Values estimated by a neural network for possibly hypothetical materials (not calculations)

ML-r2SCAN predicts that C-doped hcp-Co at 550 K has a Gibbs free energy of grain boundary segregation of -0.56 eV.

ML-r2SCAN predicts that palladium containing dissolved yttrium at 600 kelvin has a Gibbs free energy of grain boundary segregation of -0.44 eV.

ML-r2SCAN gives ruthenium containing dissolved phosphorus at 550 kelvin a Gibbs free energy of grain boundary segregation of -1.42 eV.

ML-r2SCAN gives cobalt containing dissolved germanium at 800 kelvin a Gibbs free energy of grain boundary segregation of -0.32 eV.